A fitted model's guesses for known or invented materials

Compound	Space group	Case	Theory	Ionization potential [eV]
ThScZrP2ON	R3m	(11-20) surface	ML-r²SCAN	4.18
C10H10N6	P-1	(1-12) surface	ML-r2SCAN+rVV10	5.90
SrPt(SbO3)2(01-1) slab	P-1, triclinic	-	ML-r2SCAN+rVV10	4.73
GeSi2O6(100) slab	Pmna, orthorhombic	-	ML-r²SCAN	8.09
PbGeO3(110) slab	C2/c, monoclinic	-	ML-r2SCAN+U	6.11
PbS2O3(100) slab	I41/amd, tetragonal	-	ML-r²SCAN	6.49
NaMg3Zn3O6F(3-2-12) slab	R-3, rhombohedral	-	ML-r²SCAN	5.03
KCaReO5(112) slab	Cmcm, orthorhombic	-	ML-r²SCAN	5.96
Na2LiScF6(111) slab	Fm-3m, cubic	-	ML-r²SCAN	7.93
Na2CuP(100) slab	Cmcm, orthorhombic	-	ML-r²SCAN	2.22
YAsTe(101) slab	Pnma, orthorhombic	-	ML-r2SCAN+D4	4.25
MgS	P6222	(10-12) surface	ML-r2SCAN+rVV10	5.87